Approximate values from a learned model for possibly hypothetical materials.

Q: What does an ML model of the study of adsorption in HSE06 (starting from r2SCAN's structures) give for the (01-18) surface plane of LuIr3Si7 (lutetium iridium silicide) (space group R-3c, rhombohedral)?
A: The E_ads(H) from HSE06 is -0.69 eV.

Task: estimate the ML-r2SCAN+rVV10 result for Ba6Au2N (barium gold nitride) (space group P2_1/c, monoclinic).
Answer: intraband plasma frequency 1.45 eV

Task: estimate the ML-RPBE result for the (11-20) surface plane of LiSb (lithium antimonide) (space group P6_3/mmc, hexagonal).
Answer: E_ads(S) from RPBE -0.66 eV

Q: What does ML-r2SCAN meta-GGA give for Y2Pt2Sn (space group C2/c)?
A: The bulk modulus B is 110 GPa.

Q: What does ML-r2SCAN with HSE06 band edges give for Cl on O's site in Li5AlO4 (space group Pbca) (in the growth that favours it most) (remark: further charges may be stable)?
A: The formation energy (EF = Eg/2) is 0.87 eV.

Q: What does ML-r2SCAN+rVV10 give for amorphous W58Sn29Ag13 oxide (remark: a learned potential made the glass)?
A: The Young's modulus E is 52.1 GPa.

Q: What does ML-r2SCAN meta-GGA give for the (150) surface plane of intermetallic NbZn2Ga (space group Cmcm, orthorhombic)?
A: The E_surf is 1.58 J/m².

Q: What does ML-r2SCAN+rVV10 with HSE06 band edges give for LaH2(110)/tetragonal ZrO2(100) (remark: this method failed a lab check)?
A: The Schottky barrier Φn is 1.08 eV.

Q: What does ML-r2SCAN+rVV10 give for the (111) surface of Pr6SiP4 (space group Cmcm)?
A: The work function φ is 3.04 eV.

Task: estimate the ML-r2SCAN meta-GGA result for a solid solution of gold in platinum at a temperature of 800 K.
Answer: grain boundary segregation free energy -0.15 eV

Task: estimate the ML-r2SCAN+rVV10 result for the (510) surface of PdSn4As2 (space group C2/m).
Answer: work function φ 4.42 eV

Q: What does ML-r2SCAN+rVV10 give for the (01-18) surface plane of intermetallic Ga6Bi (space group R-3m, rhombohedral)?
A: The work function φ is 4.19 eV.

Q: What does ML-r2SCAN meta-GGA give for PbYbF5 (space group I4/mmm)?
A: The hole effective mass mp* is 5.0 m0.

Q: What does ML-HSE06 hybrid DFT give for Pd12H32CaO19 (space group C2, monoclinic)?
A: The estimated energy gap is 1.36 eV.

Task: estimate the ML-r2SCAN+rVV10 result for a bilayer of CuC2NH2Br (remark: this method failed a lab check).
Answer: interlayer separation energy 0.269 J/m²

Q: What does ML-r2SCAN+rVV10 give for a bilayer of MgAl2Se4 (remark: this method failed a lab check)?
A: The interlayer separation energy is 0.234 J/m².

Q: What does ML-r2SCAN with HSE06 band edges give for V_Tl in Tl2CdTe2 (thallium cadmium telluride) (space group Ibam, orthorhombic) (under the most favorable growth conditions for the defect) (remark: further charges may be stable)?
A: The formation energy (EF = Eg/2) is 0.02 eV.

Task: estimate the ML-r2SCAN meta-GGA result for the (001) surface plane of intermetallic HfPt9In2 (space group P4/mmm, tetragonal).
Answer: work function φ 4.53 eV

Q: What does ML-r2SCAN meta-GGA give for SrPtP2 (strontium platinum phosphide) (space group Cmmm, orthorhombic)?
A: The estimated energy gap is 0.00 eV.

Q: What does ML-r2SCAN meta-GGA give for ScZrGa (space group Amm2)?
A: The estimated energy gap is 0.00 eV.

Q: What does ML-r2SCAN meta-GGA give for Cu2Pu3Sr6Ba2O16 (space group P-1, triclinic)?
A: The direction-averaged phonon thermal conductivity of the isotopically pure crystal at 300 K from the Boltzmann transport equation with r2SCAN is 2.11 W/m-K.

Task: estimate the ML-r2SCAN+rVV10 result for CePuAg6Cl14 (cerium plutonium silver chloride) (space group R-3m, rhombohedral).
Answer: rigidity modulus 8.3 GPa

Task: estimate the ML-r2SCAN meta-GGA result for Ru3V on amorphous ZrO2 (remark: a learned potential made the glass; this method failed a lab check).
Answer: effective gate work function φm,eff 4.32 eV

Task: estimate the ML-r2SCAN meta-GGA result for the (121) surface plane of Eu2GeS4 (space group Pnma, orthorhombic).
Answer: ionization energy 3.57 eV